The following values are all machine-learning estimates of the named functional's results, rather than calculations or measurements. Some random noise has been added.

The ML-r2SCAN+rVV10 number for the interfacial work of separation (both surfaces relaxed, impurity retained by the one that binds it more strongly) of W(110) on molybdenum disilicide-type WSi2(110) with S at an areal density of 10.6 nm^-2 between them (remark: this method has passed no lab check, and failed one on pairs that react) is about 1.2 J/m2.
Q: What is the ML-r2SCAN segregation energy (final minus initial energy as the dopant leaves the semiconductor interior for the best interface site) for the Pt interstitial at the junction of Pb and Si(001) (remark: an idealized interface)? A: about -2.1 eV.
The ML-HSE06 pair binding energy for the Sr-on-Zn substitution and a single Al interstitial side by side in ZnSe (F-43m) (remark: all defects neutral) is 1.0 eV.
At the ML-HSE06 level, the pairwise binding energy for the nearest-neighbour configuration of an extra Pt atom between lattice sites and the Pd_i defect in Si (Fd-3m) (remark: all defects neutral) is about 1.3 eV.
